Approximate values: calculated results with some random noise added.

For a system consisting of Sr on the Zr site complexed with Ta on the Zr site (Sr_Zr–Ta_Zr) in monoclinic ZrO2 (remark: the host may rearrange around Sr_Zr(0)), the approximate HSE06 association energy for neutral pair from neutral constituents (isolated defects minus complex) is about 3.40 eV.
Estimated transition level ε(-3/-4) measured down from the CBM for Al on the Zr site complexed with W on the Hf site (Al_Zr–W_Hf) in monoclinic ordered Hf0.5Zr0.5O2 (Pc, atomically ordered alloy) (remark: some electrons of Al_Zr–W_Hf(-4) may be the host's own) (approximate HSE06): about 0.24 eV.
System: Re migration by the vacancy mechanism in Au (Fm-3m, fcc, on Au's site, paired with a vacancy of Au); functional: approximate r²SCAN; diffusivity activation energy E_A: 2.55 eV.
The approximate HSE06 data give the association energy for neutral pair from neutral constituents (isolated defects minus complex) for In on Hf's site next to interstitial Cu in monoclinic HfO2 (P21/c) as about 4.65 eV.
Next is interstitial copper at the interface of germanium grown on (001)-oriented silicon (0.84 x 10^14 cm^-2) (remark: another sort of site lies lower), where approximate r²SCAN puts the interface segregation energy E_seg with respect to bulk Ge at -0.56 eV.
The short answer is that the approximate r²SCAN grain boundary segregation free energy for Ag in the Rh matrix (T = 800 K) is about -0.57 eV.
Within approximate HSE06, the shift in band alignment of Al0.25Ga0.75N with respect to GaN for As in place of N at the interface of Al0.25Ga0.75N on GaN(0001) (2.85×10¹⁴ per cm²) comes to -0.20 eV.
In the case of Al0.5Ga0.5N/GaN on GaN(0001) (remark: this method failed a lab check: barrier for holes), the VBO (Al0.5Ga0.5N relative to GaN) from approximate HSE06+SOC is about -0.5 eV.
Estimated metastable transition level ε(+4/+3) measured from the VBM for S on the O site complexed with the H interstitial (S_O–H_i) in monoclinic HfO2 (remark: a level of S_O–H_i may be missing) (approximate r²SCAN): 0.6 eV.
Approximate HSE06 | Al0.25Ga0.75As on (001) GaAs with S substitution for As at the interface (1.56 x 10^14 cm^-2) | interface segregation energy with respect to a bulk-like site in Al0.25Ga0.75As | about 0.0 eV
What does approximate HSE06 give for the transition level ε(+1/-2) measured from the VBM of N on the O site complexed with Sc on the Zr site (N_O–Sc_Zr) in baddeleyite (ZrO2)? about 2.46 eV.
Checked the approximate HSE06 interface segregation energy with respect to a bulk-like site in GaN for Al0.25Ga0.75N on (0001) GaN with Sb substitution for N at the interface (2.85 x 10^14 cm^-2) and got about -0.04 eV.
For migration of the Zn_Al–V_Al pair in Al1 N1 (charge state -4) (remark: The guest and the vacancy have formal charges of one sign, so they may repel, and be kept together only by the definition), the approximate HSE06 highest solute-jump saddle-point energy E_sp is about 1.92 eV.
The predicted segregation energy normalised per defect for a Σ3(112) grain boundary in W with substitutional Si at the tight site (2-fold supercell), using approximate r²SCAN (Ansatz, relaxing), is -0.49 eV.
The approximate r²SCAN+rVV10 with HSE06 band edges functional places the VBO (RbTbS2 relative to ZnSe2) for R-3m RbTbS2(10-14) on Pa-3 ZnSe2(110) (remark: 4f levels left out) at about -0.93 eV.
The VBO (PtO2 relative to MoTe2) for MoTe2 on PtO2 (remark: this method failed a lab check: barrier for holes), according to approximate r²SCAN+rVV10 with HSE06 band edges, is about -2.9 eV.
Approximate r²SCAN (VASP, relaxed) puts the energy change on segregation from the bulk for B for Si in plane 3 (site 1, with 4 Si as neighbours) at a contact of amorphous Ti0.50Si0.50 on Si, sample 14 at about -0.5 eV.
Question: For Cl migration by the vacancy mechanism in GeO2 (P3121, α-quartz, on O's site, paired with a vacancy of O, charge +3) (remark: The guest and the vacancy have formal charges of one sign, so they may repel, and be kept together only by the definition), what is the migration energy (E_m) parallel to [0 0 1] in approximate HSE06? Answer: 2.79 eV.
